According to ML-r²SCAN, crystalline TaZrN2 on amorphous HfO2 (remark: a learned potential made the glass) has an unrelaxed W_ad of 1.2 J m⁻².